These calculated values have been blurred a little, so none is exact

{"compound": "ZrSiO4", "space_group": "I41/amd", "system": "F hopping via vacancies, zircon-type, on O's site, paired with a vacancy of O, charge +1", "method": "approximate r2SCAN", "remark": "At the highest saddle the closed shell isn't the lowest electronic state", "activation energy for migration (in all three dimensions) [eV]": 4.2}
{"compound": "MgO", "space_group": "Fm-3m", "system": "Ti atom at an interstitial site with charge +4, rock-salt", "method": "approximate HSE06", "remark": "In r2SCAN another form that isn't compact lies up to 0.3 eV below the one that the barrier counts from", "migration barrier (in all three dimensions) [eV]": 2.98}
{"compound": "TiSi2", "space_group": "Fddd", "system": "interstitial B, C54", "method": "approximate r2SCAN", "activation energy for migration (along [1 1 0]) [eV]": 1.85}
{"compound": "GeO2", "system": "Cl_i^+1, rutile", "method": "approximate r2SCAN", "long-range migration barrier (along [0 0 1]) [eV]": 0.95}
{"compound": "Sc2O3", "space_group": "Ia-3", "system": "magnesium hopping via vacancies, bixbyite, on Sc's site, paired with a vacancy of Sc, charge -4", "method": "approximate HSE06", "remark": "The guest and the vacancy have formal charges of one sign, so they may repel, and be kept together only by the definition", "diffusion barrier (in all three dimensions) [eV]": 2.51}
{"compound": "Al2O3", "space_group": "R-3c", "system": "migration of interstitial Ar, corundum, charge 0", "method": "approximate r2SCAN", "remark": "The lowest form's or the saddle's largest moves, in the smaller cell and then in HSE06, add up to over 0.8 Å, so HSE06's value is less sure", "migration barrier (within the (0 0 1) plane) [eV]": 1.15}
{"compound": "ZnTe", "system": "interstitial Ru atoms in charge state 0, zinc-blende, unpaired electrons: 2", "method": "approximate HSE06", "remark": "The search reached its limit of time before it had tried every likely hop, so a lower path is likelier than usual", "migration barrier (in all three dimensions) [eV]": 0.55}
{"compound": "WSe2", "space_group": "P63/mmc", "system": "interstitial He carrying total charge 0, bulk 2H", "method": "approximate r2SCAN", "migration barrier (within the (0 0 1) plane) [eV]": 0.91}
{"compound": "SiC", "system": "interstitial Co with charge 0, 4H, unpaired electrons: 1", "method": "approximate r2SCAN", "migration barrier (within the (0 0 1) plane) [eV]": 1.49}
{"compound": "Si2N2O", "system": "Pt interstitial in the 0 charge state, orthorhombic", "method": "approximate r2SCAN", "migration barrier (along [0 0 1]) [eV]": 0.83}
{"compound": "fcc Au", "system": "H in interstitial configuration", "method": "approximate r2SCAN", "migration barrier (in all three dimensions) [eV]": 0.26}
{"compound": "Si3N4", "system": "+1 state of Fe atom at an interstitial site, β-phase, unpaired electrons: 3", "method": "approximate HSE06", "migration barrier (along [0 0 1]) [eV]": 0.74}
{"compound": "Ge", "space_group": "Fd-3m", "system": "Ag in interstitial configuration [+1], diamond-cubic", "method": "approximate r2SCAN", "activation energy for migration (in all three dimensions) [eV]": 0.63}
{"compound": "HfSiO4", "space_group": "I41/amd", "system": "mobile interstitial B with charge -1, zircon-type", "method": "approximate r2SCAN", "kinetic barrier to long-range diffusion (along [0 1 0]) [eV]": 1.33}
{"compound": "Ni", "space_group": "Fm-3m", "system": "Pd migration by the vacancy mechanism, fcc, on Ni's site, paired with a vacancy of Ni", "method": "approximate r2SCAN", "migration barrier (in all three dimensions) [eV]": 1.23}
{"compound": "LaAlO3", "system": "+2 state of W_i, rhombohedral, unpaired electrons: 2", "method": "approximate r2SCAN", "remark": "If the spin changes on the way, to 0 unpaired electrons, the barrier in r2SCAN could be as low as 1.05 eV, or lower if opposite spins part; If the spin changes on the way, to 0 unpaired electrons, the barrier in HSE06 could be as low as 1.02 eV, or lower if opposite spins part", "activation energy for migration (along [1 2 -1]) [eV]": 1.99}